ML estimates for possibly hypothetical materials:

compound & space group & system & functional & result \\
\hline
K$_{2}$CoFe$_{2}$(SH)S$_{3}$ & Aem2, #39 & - & ML-DFT (r2SCAN) & net magnetization 0.00 T \\
Sr$_{2}$B$_{6}$O$_{11}$ & P$\bar{1}$, #2 & (001) facet & ML-DFT (r2SCAN) & direction-averaged surface stress (tensile positive) 0.4 N/m \\
Nb$_{6}$Te$_{6}$CS$_{2}$ & P2$_{1}$/m, #11 & - & ML-r2SCAN+rVV10 & minimum plasma frequency 0.8 eV \\
Sr3Ni4In2 & C2/m & - & ML-DFT (r2SCAN) & E$_{coh}$ 3.4 eV atom⁻¹ \\